Machine-learning estimates, not calculations

- YVO₄ (100)–Os (0001) interface: ML-estimated r²SCAN+rVV10 (remark: this method failed a lab check: a work of adhesion's change between two substrates) work of separation 1.1 J/m²
- F-43m TmNiSb(110) on Fd-3m La2Zr2O7(110): ML-estimated r²SCAN+rVV10 work of separation 1 J/m²
- P6₃/mmc Ti₃Al (101̄0)/Im3̄m Nb (110) junction: ML-estimated r²SCAN+rVV10 work of separation 4 J/m²
- P6₃/mcm Zr₅Si₃ (101̄1)/P6₃/mcm Sc₅Ge₃ (101̄1) junction: ML-estimated r²SCAN+rVV10 work of separation 3 J/m²
- Pnma PtSi (100)/F4̄3m GaAs (100) junction: ML-estimated r²SCAN+rVV10 (remark: this method failed a lab check: work of separation) work of separation 1.9 J/m²
- F4̄3m CuCl (110)/Cmce P (010) junction: ML-estimated r²SCAN+rVV10 work of separation 0.6 J/m²
- Im3̄m Na (110)/Pm3̄m BaMoO₃ (111) junction: ML-estimated r²SCAN+rVV10 work of separation 1 J/m²
- Pm-3m Ti3InN(100) on I4/mcm Ta2Si(101): ML-estimated r²SCAN+rVV10 work of separation 3.8 J/m²
- Fd-3m YNi2(111) on Pm-3m MgPd(111): ML-estimated r²SCAN+rVV10 work of separation 2.9 J/m²
- P4/mbm RbAlF₄ (100)/R3̄m LiRhO₂ (0001) junction: ML-estimated r²SCAN+rVV10 work of separation 0.8 J/m²
- Cmcm Nb2B3(010) on Pnma Mg2SiO4(100): ML-estimated r²SCAN+rVV10 (remark: this method failed a lab check: work of separation) work of separation 1.4 J/m²
- Pm-3m SrTl(110) on Pnma SrCO3(001): ML-estimated r²SCAN+rVV10 (remark: this method failed a lab check: work of separation) work of separation 0.9 J/m²
- Fm3̄m Ag (111)/Pm3̄n V₃Ge (111) junction: ML-estimated r²SCAN+rVV10 work of separation 2.5 J/m²
- P6/mmm ScB2(0001) on P63/mmc La(0001): ML-estimated r²SCAN+rVV10 work of separation 4.2 J/m²
- Pmmn CuTe (001)/Pnma BaI₂ (001) junction: ML-estimated r²SCAN+rVV10 (remark: this method failed a lab check: work of separation) work of separation 0.2 J/m²
- Im3̄m Nb (110)/I4̄2d ZnGeAs₂ (101) junction: ML-estimated r²SCAN+rVV10 (remark: this method failed a lab check: work of separation) work of separation 2.6 J/m²
- P4/nmm TaMoN (001)/P4₂/mmc PtS (100) junction: ML-estimated r²SCAN+rVV10 (remark: this method failed a lab check: work of separation) work of separation 1.8 J/m²
- Cmcm SrSn (111)/F4̄3m ScPtSb (100) junction: ML-estimated r²SCAN+rVV10 (remark: this method failed a lab check: work of separation) work of separation 1.3 J/m²
- P63/mmc NiAs(10-11) on P63mc InN(10-10): ML-estimated r²SCAN+rVV10 (remark: this method failed a lab check: work of separation) work of separation 2.2 J/m²
- Cmce Ga (100)/Pm3̄m SmRh (110) junction: ML-estimated r²SCAN+rVV10 work of separation 2.4 J/m²
- R3̄m Sb (0001)/R3̄ ZnGeO₃ (0001) junction: ML-estimated r²SCAN+rVV10 (remark: this method failed a lab check: work of separation) work of separation 0.5 J/m²
- P4/nmm HfSiS(001) on Im-3m Cr(100): ML-estimated r²SCAN+rVV10 work of separation 1.4 J/m²
- P6₃/mmc Ti (0001)/Fm3̄m VH₂ (110) junction: ML-estimated r²SCAN+rVV10 work of separation 4 J/m²
- Im3̄m Na (110)/P4/mmm CuAu (110) junction: ML-estimated r²SCAN+rVV10 work of separation 1.6 J/m²
- P3̄m1 Ni₂In₃ (101̄0)/Pm3̄m Ti₃InN (111) junction: ML-estimated r²SCAN+rVV10 work of separation 3.1 J/m²
- P-6m2 MoP(10-10) on P-4m2 InGaSb2(001) [zincblende (100)]: ML-estimated r²SCAN+rVV10 (remark: this method failed a lab check: work of separation) work of separation 1.1 J/m²
- Pm-3m TiIr3(110) on P63/mmc Ti(10-11): ML-estimated r²SCAN+rVV10 work of separation 6.8 J/m²
- Im-3m Na(110) on Pm-3m ThRh3(100): ML-estimated r²SCAN+rVV10 work of separation 1.7 J/m²
- P4/mmm BaNb₇O₉ (001)/Fm3̄m Ag (111) junction: ML-estimated r²SCAN+rVV10 work of separation 1.1 J/m²
- F-43m AlAs(110) on I4/mmm SnF4(001): ML-estimated r²SCAN+rVV10 work of separation 0.9 J/m²
- I4/mcm TiSb₂ (112)/P4₂/mnm SnO₂ (101) junction: ML-estimated r²SCAN+rVV10 (remark: this method failed a lab check: work of separation) work of separation 2.1 J/m²
- P1̄ Te₃SeO₈ (001)/P3̄1m Li₂ZrF₆ (101̄1) junction: ML-estimated r²SCAN+rVV10 work of separation 0.4 J/m²